Wherever a method is named below, the value is a machine-learned estimate of what it would give, not a calculation or measurement. Some random noise has been added.

Q: What is the ML-estimated r2SCAN+rVV10 interfacial work of separation for an interface holding N at a dose of 5.3e14 cm^-2 between Ti(0001) and Ga-ended Ti2GaC(0001) (211 MAX structure) (remark: this method has passed no lab check, and failed one on pairs that react)? A: about 3.5 J/m2.
The ML-estimated r2SCAN+rVV10 value of the relaxed work of separation (impurity left on the energetically preferred surface) for the Ni(111)/monoclinic tungsten trioxide-type WO3(010) interface after the addition of 8.1 atoms/nm² of F (remark: this method failed a lab check: a work of adhesion's change between two substrates) is 0.96 J/m².
Within ML-estimated HSE06, the pair dissociation energy (energy needed to split the neutral pair into isolated neutral defects) for one S atom in an interstitial position taken up by a single Hf vacancy in HfO2 (Pca21) comes to about 8.9 eV.
In the ML-estimated r2SCAN description of Pt(001) on O-ended PdCoO2(0001) (delafossite structure) with 7.3 Mg atoms per square nanometre trapped beneath the film (remark: not checked against measurements), the impurity-modified work of separation is 2.7 J/m².
The short answer is that the ML-estimated HSE06 attachment energy (one extra neutral interstitial joining a neutral cluster, positive if bound) for the Au interstitial added to the dopant-decorated vacancy Bi4V in germanium is 1.03 eV.
Within ML-estimated HSE06, the pair stabilization energy (energy saved by combining two neutral defects into a neutral complex) for Bi on the Ge sublattice paired with the C-on-Ge substitution at nearest-neighbour distance in SiGe, ordered as zinc blende (the real alloy is random) comes to 0.7 eV.
The ML-estimated HSE06 result for the pair dissociation energy (energy needed to split the neutral pair into isolated neutral defects) of SiGe containing the Pt_i defect and substitutional Nb on the Ge site as nearest neighbours is about 2.7 eV.
When the nearest-neighbour pair of one Li atom in an interstitial position and Nb at an interstitial site in SiGe is treated with ML-estimated HSE06, the binding energy (energy released when two neutral defects form a neutral pair) is 0.5 eV.
If you need the binding energy (separated minus paired, all defects neutral) for the 1NN complex of one C atom in place of a host O atom with one Fe atom in an interstitial position in ZrSiO4, ML-estimated HSE06 gives 4.7 eV.
For an interface holding Cl at 4.4 atoms per nm² between Pb(111) and Zr-ended Zr2SnC(0001) (211 MAX structure) (remark: not checked against measurements), the relaxed separation energy per unit area at the ML-estimated r2SCAN level of theory is 0.81 J/m².
With ML-estimated HSE06, the overall binding energy for a vacancy decorated with one C and one In on adjacent substitutional sites in silicon (remark: all defects neutral) is 2.5 eV.
For an interface holding H at 8.8 atoms per nm² between NiAl(110) and CuAl2-type Ni2B(112) (remark: not checked against measurements), the ML-estimated r2SCAN work of separation after relaxation is about 1.79 J/m².
In ML-estimated HSE06, the pair binding strength (energy by which the neutral pair lies below its separate neutral constituents) associated with Hf0.5Zr0.5O2 in hafnia's polar orthorhombic form, with Hf and Zr in alternate (001) planes containing the Cu-on-Zr substitution and one P atom in place of a host O atom as nearest neighbours is 4.1 eV.
For the relaxed film-substrate work of separation of an interface holding 8.9e14 B atoms per square centimetre between Ca(001) and rhenium diboride-type ReB2(11-20) (remark: this method has passed no lab check, and failed one on pairs that react), ML-estimated r2SCAN+rVV10 yields 3.4 J/m2.
[ML-estimated r2SCAN] The solute segregation energy (energy with the dopant at its preferred interface site less that with it in the semiconductor) for substitutional Sn at the plane of contact between amorphous Ca0.8Ge0.2O1.2 and SiGe(001) (remark: an idealized interface; a learned potential made the glass) is -0.3 eV.
When the centre in monolayer WS2 resulting from the capture of the Cl adatom by the V_S defect (remark: all defects neutral) is treated with ML-estimated HSE06, the defect-defect binding energy is 4.1 eV.
